Estimates for ideal, clean interfaces

[surrogate r2SCAN+rVV10] film of tetragonal PbClF(001) on tetragonal Cu2S(101): interfacial work of separation = 0.4 J m-2
[surrogate r2SCAN+rVV10] C54-structured TiSi2(010)–Na(110) interface (remark: this method has passed no lab check, and failed one on pairs that react): interfacial work of separation = 1.2 J m-2
[surrogate r2SCAN+rVV10] film of tetragonal ZnGeAs2(100) on orthorhombic CaZrO3(010): interfacial work of separation = 1.2 J m-2
[surrogate r2SCAN+rVV10] film of tetragonal ZrS(001) on monoclinic NbTe2(10-1): interfacial work of separation = 0.6 J m-2
[surrogate r2SCAN+rVV10] film of orthorhombic PtSi(100) on orthorhombic K2SO4(001) (remark: this method failed a lab check: work of separation): interfacial work of separation = 0.7 J m-2
[surrogate r2SCAN+rVV10] film of rhombohedral CaCN2(01-12) on cubic KHgF3(110): interfacial work of separation = 1.1 J m-2
[surrogate r2SCAN+rVV10] film of orthorhombic BaZnOS(010) on orthorhombic RuAl2(001): interfacial work of separation = 0.9 J m-2
[surrogate r2SCAN+rVV10] film of tetragonal TaNi2(001) on tetragonal V3S(110): interfacial work of separation = 4.4 J m-2
[surrogate r2SCAN+rVV10] film of cubic LuS(100) on tetragonal Hf3Ge(100): interfacial work of separation = 2.5 J m-2
[surrogate r2SCAN+rVV10] P63/mmc Zr2InN(0001) on P63/mmc K3Bi(0001) (remark: this method failed a lab check: work of separation): interfacial work of separation = 0.8 J m-2
[surrogate r2SCAN+rVV10] film of hexagonal TaGe2(0001) on hexagonal Ti3Al(0001): interfacial work of separation = 4.5 J m-2
[surrogate r2SCAN+rVV10] film of hexagonal Hf5Ge3(10-10) on cubic K(100): interfacial work of separation = 0.9 J m-2
[surrogate r2SCAN+rVV10] film of cubic PrCd(100) on cubic Au(100): interfacial work of separation = 3 J m-2
[surrogate r2SCAN+rVV10] film of cubic YZn(110) on trigonal La2O3(01-11) (remark: this method failed a lab check: work of separation): interfacial work of separation = 1.2 J m-2
[surrogate r2SCAN+rVV10] Pm-3m LaCd(100) on P63/mmc Nb2AlC(0001): interfacial work of separation = 2.9 J m-2
[surrogate r2SCAN+rVV10] film of cubic RuAl(111) on cubic LuPd(111): interfacial work of separation = 4.1 J m-2
[surrogate r2SCAN+rVV10] TaN-terminated ε-TaN-structured TaN(0001)–Cd(0001) interface (remark: this method has passed no lab check, and failed one on pairs that react): interfacial work of separation = 1.2 J m-2
[surrogate r2SCAN+rVV10] film of cubic VN(100) on tetragonal SrGa4(112): interfacial work of separation = 1 J m-2
[surrogate r2SCAN+rVV10] film of cubic CoAl(110) on tetragonal NbIr(110): interfacial work of separation = 5 J m-2
[surrogate r2SCAN+rVV10] film of cubic TiRe(110) on cubic Rb2TeCl6(110) (remark: this method failed a lab check: work of separation): interfacial work of separation = 1.8 J m-2
[surrogate r2SCAN+rVV10] Fd-3m NdMg2(110) on P6/mmm ZrB2(10-11): interfacial work of separation = 2.6 J m-2
[surrogate r2SCAN+rVV10] film of tetragonal TaMoN(001) on orthorhombic Pd2B(110): interfacial work of separation = 1.9 J m-2
[surrogate r2SCAN+rVV10] film of monoclinic Pd5B2(100) on hexagonal Zr(10-10): interfacial work of separation = 4.6 J m-2
[surrogate r2SCAN+rVV10] Cmcm CaAg(001) on Cmcm HfSi2(010): interfacial work of separation = 2.1 J m-2
[surrogate r2SCAN+rVV10] film of cubic NiSi2(110) on tetragonal Nb3B2(100): interfacial work of separation = 3.6 J m-2
[surrogate r2SCAN+rVV10] film of tetragonal Ni3P(101) on hexagonal V2AlC(0001): interfacial work of separation = 4.8 J m-2
[surrogate r2SCAN+rVV10] film of orthorhombic CrB4(101) on cubic HgF2(100) (remark: this method failed a lab check: work of separation): interfacial work of separation = 3.4 J m-2
[surrogate r2SCAN+rVV10] Pm-3m VTc(110) on Fm-3m PbSe(111) (remark: this method failed a lab check: work of separation): interfacial work of separation = 1.2 J m-2
[surrogate r2SCAN+rVV10] film of rhombohedral KPrO2(10-14) on orthorhombic GdGaO3(001): interfacial work of separation = 1.1 J m-2
[surrogate r2SCAN+rVV10] film of TaN(11-20) (P-62m) on tetragonal Pa(110): interfacial work of separation = 4.4 J m-2
[surrogate r2SCAN+rVV10] film of trigonal Ag2F(01-11) on cubic HoTl(110): interfacial work of separation = 2.7 J m-2
[surrogate r2SCAN+rVV10] P213 ZrOS(110) on Fd-3m MgAl2O4(110): interfacial work of separation = 1.9 J m-2